Estimated by a model fitted to DFT

Within estimated r²SCAN+rVV10, P63/mmc Dy(10-10) on Pm-3m LaCd(110) is found to have an interfacial work of separation of 1.82 J m⁻².
Within estimated r²SCAN+rVV10, yttrium oxyfluoride (0001) with a titanium monosilicide (210) overlayer (remark: this method failed a lab check: work of separation) is found to have an interfacial work of separation of 0.44 J m⁻².
Within estimated r²SCAN+rVV10, aluminum(110) with an iron(100) overlayer is found to have an interfacial work of separation of 4.61 J m⁻².
I41/amd MoB(001) on R-3m BaNiF6(10-10) was studied in estimated r²SCAN+rVV10 (remark: this method failed a lab check: work of separation), where its interfacial work of separation equals 1.5 J m⁻².
Within estimated r²SCAN+rVV10, PrHg(110) with a ScRh3(100) overlayer is found to have an interfacial work of separation of 3.69 J m⁻².
Within estimated r²SCAN+rVV10, lanthanum borate (100) with a rhombohedral gallium oxide (01-12) overlayer is found to have an interfacial work of separation of 1.44 J m⁻².
C2/m TiO(20-1) on Cmcm YGe3(001) was studied in estimated r²SCAN+rVV10, where its interfacial work of separation equals 1.89 J m⁻².
Nb5Te4(110) with a NbPd3(112) overlayer was studied in estimated r²SCAN+rVV10, where its interfacial work of separation equals 2.01 J m⁻².